Within ML-r2SCAN+U, YTi4Ga3F20 (C2/c) is found to have a predicted electronic band gap of 1.47 eV.
Within ML-r2SCAN, K2Ca2Se3 (P2_1/c) is found to have a predicted electronic band gap of 2.93 eV.